Estimated by a model fitted to DFT

Within estimated r2SCAN+rVV10, P63/mmc Sc2O2S(0001) on I4/mmm Ba2ZnN2(001) is found to have a work of separation per unit area of 0.7 J/m².
Within estimated r2SCAN+rVV10, a ScAuSn(110)/tetragonal BaTiO3(110) stack is found to have a work of separation per unit area of 1.6 J/m².
Within estimated r2SCAN+rVV10, R-3m Bi4Se3(0001) on Cmcm HfGe2(010) is found to have a work of separation per unit area of 1.1 J/m².
a Fe3C(110)/BaMg2P2(10-11) stack was studied in estimated r2SCAN+rVV10 (remark: this method failed a lab check: work of separation), where its work of separation per unit area equals 1.4 J/m².
Within estimated r2SCAN+rVV10, P4/mmm FePt(100) on P6/mmm TaB2(10-11) is found to have a work of separation per unit area of 3.7 J/m².
a ScPt3(100)/Rb2Se3(110) stack was studied in estimated r2SCAN+rVV10 (remark: this method failed a lab check: work of separation), where its work of separation per unit area equals 1.3 J/m².
Within estimated r2SCAN+rVV10, a VNi3(101)/Y2BiO2(103) stack is found to have a work of separation per unit area of 2.5 J/m².
a Fe(110)/PtSn(10-10) stack was studied in estimated r2SCAN+rVV10, where its work of separation per unit area equals 2.7 J/m².
Within estimated r2SCAN+rVV10, a CoGa(110)/SiGe(110) stack (remark: this method failed a lab check: work of separation) is found to have a work of separation per unit area of 2.5 J/m².
Within estimated r2SCAN+rVV10, an OsSi(100)/CdAs2O6(10-10) stack is found to have a work of separation per unit area of 3.2 J/m².
Within estimated r2SCAN+rVV10, an ErMg(100)/LaRh2(100) stack is found to have a work of separation per unit area of 3.4 J/m².
Within estimated r2SCAN+rVV10, the La2O3(0001)–Zn(0001) interface (remark: this method failed a lab check: a work of adhesion's change between two substrates) is found to have an interface separation energy of 0.6 J/m².
a hexagonal CdSe(0001)B/ThSe2(001) stack was studied in estimated r2SCAN+rVV10, where its work of separation per unit area equals 1 J/m².
a CuAu(110)/Zr5Ge3(0001) stack was studied in estimated r2SCAN+rVV10, where its work of separation per unit area equals 3.3 J/m².
Within estimated r2SCAN+rVV10, the MgB2(10−11)–Au(001) interface (remark: this method has passed no lab check, and failed one on pairs that react) is found to have an interface separation energy of 2.5 J/m².
F-43m LiAlSi(110) on Fm-3m SnF3(100) was studied in estimated r2SCAN+rVV10, where its work of separation per unit area equals 1.4 J/m².
Cmcm Fe3Al2Si4(001) on P63/mmc InSe(0001) was studied in estimated r2SCAN+rVV10 (remark: this method failed a lab check: work of separation), where its work of separation per unit area equals 1.1 J/m².
the Sb2O3(100)–Ir(001) interface was studied in estimated r2SCAN+rVV10 (remark: this method failed a lab check: a work of adhesion's change between two substrates), where its interface separation energy equals 1 J/m².
a Ni(100)/Ta2Se(001) stack was studied in estimated r2SCAN+rVV10, where its work of separation per unit area equals 1.7 J/m².
Within estimated r2SCAN+rVV10, Cmcm Hf3AlN(001) on P42/mnm TiO2(110) (remark: this method failed a lab check: work of separation) is found to have a work of separation per unit area of 2.5 J/m².
Within estimated r2SCAN+rVV10, P63/mmc Zr(0001) on P63/mmc Ru2B3(10-12) is found to have a work of separation per unit area of 5.2 J/m².
Fm-3m LaBi(100) on P42/mnm ZnF2(100) was studied in estimated r2SCAN+rVV10 (remark: this method failed a lab check: work of separation), where its work of separation per unit area equals 1.1 J/m².
an In(101)/FeAl3Si2(110) stack was studied in estimated r2SCAN+rVV10, where its work of separation per unit area equals 1.5 J/m².
La(111) on WB(110) (α-MoB structure) was studied in estimated r2SCAN+rVV10 (remark: this method has passed no lab check, and failed one on pairs that react), where its interface separation energy equals 3.1 J/m².